Estimates from a network trained on simulations for possibly hypothetical materials (not first-principles results)

With an ML model of a dielectric-dependent hybrid with spin–orbit coupling, we obtain for the PbTiO₃–Y₀.₅La₀.₅ScO₃ heterointerface, (001) orientation, at the in-plane lattice constant of LaGaO₃ (remark: this method failed a lab check) a conduction band offset of La₀.₅Y₀.₅ScO₃ with respect to PbTiO₃ of 2.92 eV.